Approximate values from a learned model for real and hypothetical materials

According to ML-r2SCAN meta-GGA, Ba<sub>2</sub>La<sub>2</sub>Ni<sub>4</sub>Ir<sub>3</sub>H<sub>2</sub> (space group C2/m) has a magnetization of 0.025 T.
At the ML-r2SCAN meta-GGA level, ScMo<sub>2</sub>Al<sub>4</sub> (space group P6<sub>3</sub>/mmc) shows a magnetization of 0.036 T.
According to ML-r2SCAN meta-GGA, Sc<sub>6</sub>Np<sub>21</sub>Ru<sub>26</sub> (space group I4mm) has a magnetization of 0.606 T.
According to ML-r2SCAN meta-GGA, Cu<sub>20</sub>SbPd<sub>3</sub>Se<sub>16</sub> (space group P-4) has a magnetization of 0.021 T.